Predictions of a model fitted to DFT for known or invented materials (not first-principles results)

RbAgZnSe2 in Cmme was studied in ML-r²SCAN+rVV10 (remark: without LO-TO splitting), where its top zone-centre optical mode equals 250 1/cm.
Within ML-r2SCAN meta-GGA, Rb3La5Nb6O24 in R-3m (remark: without LO-TO splitting) is found to have a top zone-centre optical mode of 863 1/cm.
Within ML-r2SCAN meta-GGA, MoIr4 in I4/m (remark: without LO-TO splitting) is found to have a top zone-centre optical mode of 204 1/cm.
Within ML-r²SCAN+U+rVV10, Mn3Fe2Se4Br4 in Cmce (remark: without LO-TO splitting) is found to have a top zone-centre optical mode of 295 1/cm.